{"formula": "bcc calcium", "case": "single nitrogen impurity atom", "xc": "ML-r2SCAN meta-GGA", "enthalpy of solution from the pure element [eV]": -1.20}
{"formula": "AgTiNbO5", "sg": "P-1, triclinic", "xc": "ML-r2SCAN+rVV10", "predicted band-gap energy [eV]": 2.14}
{"formula": "monolayer WSSe (Se side down) on VN(100)", "xc": "ML-r2SCAN+rVV10", "unrelaxed interfacial cleavage energy [J m-2]": 0.51}
{"formula": "ThScPt6", "sg": "P4/mmm", "case": "(112) surface", "xc": "ML-RPBE", "E_ads(O) from RPBE [eV]": 0.08}
{"formula": "CuIr3PdPt3", "sg": "Pmma, orthorhombic", "xc": "ML-r2SCAN meta-GGA", "enthalpy of formation [eV atom⁻¹]": -0.02}
{"formula": "SnBiPS", "sg": "Pmn2_1, orthorhombic", "xc": "ML-HSE06 hybrid DFT", "predicted band-gap energy [eV]": 0.05}
{"formula": "amorphous Ga59La41 oxide", "xc": "ML-r2SCAN meta-GGA", "remark": "a learned potential made the glass", "static relative permittivity": 17.1}
{"formula": "Hf12PC3O4", "sg": "R-3m, rhombohedral", "xc": "ML-GGA-PBEsol", "enthalpy of formation [eV atom⁻¹]": -1.50}